P6/mmm NbAu2(10-10) on P-3m1 SrMg2Sb2(0001); ML-r2SCAN+rVV10 with HSE06 band edges (remark: this method failed a lab check); n-type Schottky barrier height: 0.36 eV
AlGa₃O₆ (P1̄), Co incorporated on the Al sublattice; ML-HSE06 hybrid DFT (remark: further charges may be stable); donor level (+1/0) above Ev: 0.64 eV
pentatungsten trisilicide/zinc oxide (101̄0) interface; ML-r2SCAN meta-GGA; interface energy E_int: 1.36 J/m^2
ScGa₂/AlGaSb₂ (001) interface; ML-r2SCAN with HSE06 band edges (remark: this method failed a lab check); n-type Schottky barrier height: 0.36 eV
Pd4GaSi (Pnma); ML-r2SCAN meta-GGA; shear elastic modulus: 44.4 GPa
film of largely disordered Zn₃Ir on a-HfSiO₄, with 4.5 interfacial O atoms per nm²; ML-r2SCAN meta-GGA (remark: a learned potential made the glass; this method failed a lab check); effective work function: 4.98 eV
disilver dimolybdate (Ag₂Mo₂O₇) (P1̄), F incorporated on the O sublattice; ML-r2SCAN with HSE06 band edges (remark: further charges may be stable); donor level (+1/0) above Ev: 2.22 eV
CaIrLa₃ (101) (P2₁); ML-r2SCAN meta-GGA; γ_surf: 0.65 J/m^2